Surrogate-model predictions

crystal; theory; remark; work per unit area to separate the interface into two free surfaces [J m⁻²]
rhombohedral TlSbTe2(11-20) covered by body-centered cubic Nb(110); estimated r2SCAN+rVV10; this method failed a lab check: work of separation; 2.12
P6/mmm HfB2(0001) on P21/m V2O5(001); estimated r2SCAN+rVV10; this method failed a lab check: work of separation; 4.81
cubic ZrN(100) covered by cubic LaMg2(111); estimated r2SCAN+rVV10; -; 1.7
P63/mmc AuSn(10-11) on I4/mmm SnF4(001); estimated r2SCAN+rVV10; this method failed a lab check: work of separation; 0.41
Cmcm LaRh(111) on P63/mmc Dy(10-10); estimated r2SCAN+rVV10; -; 2.03
cubic YIr2(111) covered by C11b TaNi2(112); estimated r2SCAN+rVV10; -; 4.7
Ibam Ti6Ge5(110) on P4/mmm MnIr(101); estimated r2SCAN+rVV10; -; 3.78
Pm-3m TmAu(100) on P63/mmc Cd(10-11); estimated r2SCAN+rVV10; -; 2.21
rhombohedral GeTe(11-20) covered by tetragonal TaP(001); estimated r2SCAN+rVV10; this method failed a lab check: work of separation; 2.68
hexagonal NbSe2(0001) covered by hexagonal MgB2(0001); estimated r2SCAN+rVV10; -; 1.61
NiAs-type RhTe(10-10) covered by tetragonal WSi2(110); estimated r2SCAN+rVV10; -; 1.93
P63/m Ti3Se4(11-20) on P-3m1 Ge2Sb2Te5(0001); estimated r2SCAN+rVV10; this method failed a lab check: work of separation; 0.19